Surrogate-model predictions for known or invented materials (not calculations).

Crystal & Space group & System & Theory & Work function Φ [eV] \\
\hline
Hf4TiSi6W5 & Fdd2 & (120) surface & ML-r2SCAN meta-GGA & 4.19 \\
orthorhombic BaLiPt & Pnma & (100) face & ML-r2SCAN meta-GGA & 2.13 \\
monoclinic MgCu₆Sb₂Pt₆Au₄ & P2₁/m & (100) face & ML-r2SCAN meta-GGA & 4.78 \\
monoclinic W₃Al₂GeAs₃ & C2 & (100) face & ML-r2SCAN meta-GGA & 4.68 \\
cubic SrBe₁₃ & Fm3̄c & (111) face & ML-r2SCAN meta-GGA & 3.57 \\
Ta2Nb3W & Cmmm & (130) surface & ML-r²SCAN+rVV10 & 4.12 \\
V6Ru5Pt & Immm & (112) surface & ML-r2SCAN meta-GGA & 4.32 \\
Mg5Pd2Au & Pbam & (110) surface & ML-r2SCAN meta-GGA & 3.72 \\
AlTi6O3 & I4mm & (101) surface & ML-r2SCAN meta-GGA & 3.59 \\
rhombohedral Al₃S₄ & R3̄m & (011̄2) face & ML-r²SCAN+rVV10 & 4.61 \\
Hf2CoPd2 & C2/m & (100) surface & ML-r2SCAN meta-GGA & 4.15 \\
hexagonal ScZr₂N₃ & P6₃mc & (213̄0) face & ML-r2SCAN meta-GGA & 2.83 \\